# Learned estimates of DFT results for known or invented materials (not calculations)

We ran ML-RPBE on Ir5Si3 (10-12) [P6_3/mmc] and found that its adsorption energy of O by RPBE is 0.1 eV.
We ran ML-BEEF-vdW, on RPBE's structures on CoFeSi2 (010) [Pmc2_1] and found that its adsorption energy of O by BEEF-vdW is -0.6 eV.
We ran an ML model of the study of adsorption in HSE06+D4 (starting from r2SCAN's structures) on Pt2Ge3 (01-13) [P-3m1] and found that its adsorption energy of CO by HSE06+D4 is -0.8 eV.
We ran ML-RPBE on Cu5BaP3 (100) [Cmcm] and found that its adsorption energy of O by RPBE is -0.1 eV.
We ran ML-RPBE on ReAgO3 (010) [Pccn] and found that its adsorption energy of H by RPBE is -0.3 eV.
We ran ML-r²SCAN on the (001) surface of Mn2Be2V7O16 [P-1] and found that its adsorption energy of H by r2SCAN is -0.3 eV.
We ran ML-r²SCAN on CoCa2Si (100) [Fmm2] and found that its adsorption energy of CO by r2SCAN is -2.1 eV.
When the (101) surface of As2TeSe2 [Pca21] is calculated with ML-RPBE, the adsorption energy of H by RPBE is 0.6 eV.